At the ML-r²SCAN level, rhombohedral Pd-In-Lu compound Pd4InLu3 (space group R3) shows a product of resistivity and mean free path of 17.3 ×10⁻¹⁶ Ω m².
According to ML-r²SCAN, Sc3NbZn4 (space group P4/mmm) has a product of resistivity and mean free path of 19.8 ×10⁻¹⁶ Ω m².
At the ML-r²SCAN level, monoclinic Ta-Cu compound Ta5Cu2 (space group C2/c) shows a product of resistivity and mean free path of 16.8 ×10⁻¹⁶ Ω m².
According to ML-r²SCAN, Ta6WZn5 (space group Cmmm) has a product of resistivity and mean free path of 23.8 ×10⁻¹⁶ Ω m².
At the ML-r²SCAN level, CaSc2Ga (space group Cmcm) shows a product of resistivity and mean free path of 44.9 ×10⁻¹⁶ Ω m².
At the ML-r²SCAN level, hexagonal zirconium nickel arsenide (ZrNiAs) (space group P-62m) shows a product of resistivity and mean free path of 19.7 ×10⁻¹⁶ Ω m².
At the ML-r²SCAN level, tetragonal Ti-Ru-Au compound Ti2RuAu (space group P4/mmm) shows a product of resistivity and mean free path of 10.4 ×10⁻¹⁶ Ω m².
According to ML-r²SCAN, trigonal Sr4Mg5NiB6C23 (space group P3m1) has a product of resistivity and mean free path of 52.9 ×10⁻¹⁶ Ω m².
According to ML-r²SCAN, NbNiAg (space group C2/m) has a product of resistivity and mean free path of 11.8 ×10⁻¹⁶ Ω m².
At the ML-r²SCAN level, hexagonal Mn18Cu4SbAs8 (space group P-62m) shows a product of resistivity and mean free path of 36.8 ×10⁻¹⁶ Ω m².
According to ML-r²SCAN, rhombohedral barium platinum gold arsenide (BaPtAuAs) (space group R3m) has a product of resistivity and mean free path of 21.9 ×10⁻¹⁶ Ω m².
According to ML-r²SCAN, hexagonal Y-Ir-Sn compound Y5IrSn3 (space group P63/mcm) has a product of resistivity and mean free path of 30.7 ×10⁻¹⁶ Ω m².
At the ML-r²SCAN level, hexagonal Ca-Rh-Sn-In compound Ca3RhSn2In3 (space group P-62m) shows a product of resistivity and mean free path of 18.8 ×10⁻¹⁶ Ω m².
At the ML-r²SCAN level, Ga2Co3Sn (space group P-3m1) shows a product of resistivity and mean free path of 14.5 ×10⁻¹⁶ Ω m².
According to ML-r²SCAN, hexagonal Mg3In3Co6PdPt6 (space group P-62m) has a product of resistivity and mean free path of 16.9 ×10⁻¹⁶ Ω m².
At the ML-r²SCAN+rVV10 level, rhombohedral lanthanum scandium bismuth selenide (La6Sc2Bi3Se4) (space group R-3m) shows a product of resistivity and mean free path of 36.1 ×10⁻¹⁶ Ω m².
At the ML-r²SCAN+rVV10 level, CSb7 (space group P2/m) shows a product of resistivity and mean free path of 51.7 ×10⁻¹⁶ Ω m².
According to ML-r²SCAN, La4Ga2IrPd13 (space group P4/mmm) has a product of resistivity and mean free path of 31.8 ×10⁻¹⁶ Ω m².
At the ML-r²SCAN level, rhombohedral Zr4C2In (space group R-3m) shows a product of resistivity and mean free path of 20.1 ×10⁻¹⁶ Ω m².
At the ML-r²SCAN level, tetragonal Sr-Ag-Ga compound SrAg9Ga2 (space group I41/amd) shows a product of resistivity and mean free path of 18.0 ×10⁻¹⁶ Ω m².
At the ML-r²SCAN level, orthorhombic Fe-Co-Ni compound FeCoNi (space group Ama2) shows a product of resistivity and mean free path of 8.2 ×10⁻¹⁶ Ω m².
At the ML-r²SCAN level, orthorhombic Ca-Mg-Al compound Ca6MgAl2 (space group Immm) shows a product of resistivity and mean free path of 34.4 ×10⁻¹⁶ Ω m².
At the ML-r²SCAN level, tetragonal rhodium germanide (Rh17Ge22) (space group I-42d) shows a product of resistivity and mean free path of 39.4 ×10⁻¹⁶ Ω m².
At the ML-r²SCAN level, Ni8BAs2 (space group C2/m) shows a product of resistivity and mean free path of 14.1 ×10⁻¹⁶ Ω m².